Calculated results with some random noise added

[approximate r2SCAN meta-GGA] Ni in Fm-3m, Si migration by the vacancy mechanism, fcc, on Ni's site, paired with a vacancy of Ni: migration barrier (in all three dimensions) = 1.08 eV
[approximate r2SCAN meta-GGA] SiO2 in P3221, #154, diffusion of oxygen-site sulfur via oxygen vacancies, α-quartz, q = +2 (remark: r2SCAN's barrier changed by +0.54 eV from the smaller supercell to the larger, so it may not be converged in the cell's size; The r2SCAN search in 72 sites also met a path whose top is at only about 2.7 eV; The lowest form's or the saddle's largest moves, in the smaller cell and then in HSE06, add up to over 0.8 Å, so HSE06's value is less sure): migration barrier (in all three dimensions) = 3.58 eV
[approximate HSE06 hybrid DFT] C in Fd-3m, #227, migration of the bromine interstitial, diamond-cubic, q = -1 (remark: r2SCAN's barrier changed by +0.36 eV from the smaller supercell to the larger, so it may not be converged in the cell's size): migration barrier (in all three dimensions) = 5.02 eV
[approximate r2SCAN meta-GGA] Si2N2O in Cmc21, Sn migration by the interstitial mechanism, orthorhombic, charge 0: migration barrier (along [0 0 1]) = 0.97 eV
[approximate r2SCAN meta-GGA] La2O3 in P-3m1, #164, diffusion of lanthanum-site scandium via lanthanum vacancies, hexagonal, q = -3: migration barrier (within the (0 0 1) plane) = 1.66 eV
[approximate r2SCAN meta-GGA] ZnSe in F-43m, Cu migration by the vacancy mechanism, zinc-blende, on Zn's site, paired with a vacancy of Zn, charge -3 (remark: The guest and the vacancy have formal charges of one sign, so they may repel, and be kept together only by the definition): migration barrier (in all three dimensions) = 1.62 eV
[approximate r2SCAN meta-GGA] ordered In0.5Ga0.5As in P-4m2, #115, migration of the manganese interstitial, ordered zinc-blende, q = +2, unpaired electrons: 5: migration barrier (within the (0 0 1) plane) = 0.31 eV
[approximate r2SCAN meta-GGA] Al in Fm-3m, Nb migration by the vacancy mechanism, fcc, on Al's site, paired with a vacancy of Al: migration barrier (in all three dimensions) = 2.32 eV
[approximate r2SCAN meta-GGA] GaP in F-43m, Sc migration by the vacancy mechanism, zinc-blende, on Ga's site, paired with a vacancy of Ga, charge -3: migration barrier (in all three dimensions) = 1.85 eV
[approximate r2SCAN meta-GGA] YF3 in Pnma, #62, migration of the cobalt interstitial, orthorhombic, q = 0, unpaired electrons: 1: migration barrier (along [0 1 0]) = 0.46 eV
[approximate HSE06 hybrid DFT] LiTaO3 in R3c, #161, diffusion of oxygen-site carbon via oxygen vacancies, rhombohedral, q = 0 (remark: The lowest form's or the saddle's largest moves, in the smaller cell and then in HSE06, add up to over 0.8 Å, so HSE06's value is less sure): migration barrier (within the (0 0 1) plane) = 2.02 eV